Estimates for ideal, clean interfaces

Calculations on SrO(100) covered by TaP(001) with ML-predicted r²SCAN+rVV10 (remark: this method failed a lab check: work of separation) yield a work of separation W_sep of 1.46 J/m2.
With ML-predicted r²SCAN+rVV10, we obtain for K₂MgH₄(001) covered by MgF₂(110) a work of separation W_sep of 0.4 J/m2.
With ML-predicted r²SCAN+rVV10, we obtain for Ge₄As₂Te₇(0001) covered by HfTe₅(010) (remark: this method failed a lab check: work of separation) a work of separation W_sep of 0.24 J/m2.
With ML-predicted r²SCAN+rVV10, we obtain for Sr₃P₄(010) covered by Pd₄Se(110) (remark: this method failed a lab check: work of separation) a work of separation W_sep of 2.52 J/m2.